1. orthorhombic LiNdSn₂O₆ (Pmc2₁): ML-r2SCAN meta-GGA (remark: without LO-TO splitting) highest optical phonon frequency at Γ 719 cm⁻¹
2. monoclinic DyNiPtO₄ (P2): ML-r2SCAN+U (remark: without LO-TO splitting) highest optical phonon frequency at Γ 665 cm⁻¹
3. tetragonal Ba₂MgBeMo₄O₁₃ (I4/m): ML-r2SCAN meta-GGA (remark: without LO-TO splitting) highest optical phonon frequency at Γ 860 cm⁻¹
4. monoclinic LaAs₂ (P2₁/c): ML-r2SCAN+rVV10 (remark: without LO-TO splitting) highest optical phonon frequency at Γ 234 cm⁻¹
5. trigonal Ra₃Fe₂GeO₉ (P-3m1): ML-r2SCAN+U (remark: without LO-TO splitting) highest optical phonon frequency at Γ 604 cm⁻¹
6. La2YInN (P4/mmm): ML-r2SCAN meta-GGA (remark: without LO-TO splitting) highest optical phonon frequency at Γ 352 cm⁻¹
7. monoclinic BaCaPrBiO₆ (P2₁/m): ML-r2SCAN meta-GGA (remark: without LO-TO splitting) highest optical phonon frequency at Γ 633 cm⁻¹
8. rhombohedral KCrS₂ (R-3m): ML-r2SCAN meta-GGA (remark: without LO-TO splitting) highest optical phonon frequency at Γ 337 cm⁻¹
9. orthorhombic Cs₂Pd₄U₆S₁₇ (C222₁): ML-r2SCANh (remark: without LO-TO splitting) highest optical phonon frequency at Γ 381 cm⁻¹
10. Gd2Ru3Se6S2 (Pnma): ML-HSE06+D3 (remark: without LO-TO splitting) highest optical phonon frequency at Γ 384 cm⁻¹
11. monoclinic NiSiF₆ (P2₁): ML-r2SCAN+U (remark: without LO-TO splitting) highest optical phonon frequency at Γ 783 cm⁻¹
12. monoclinic CoNb₂O₆ (C2/m): ML-r2SCAN+U (remark: without LO-TO splitting) highest optical phonon frequency at Γ 850 cm⁻¹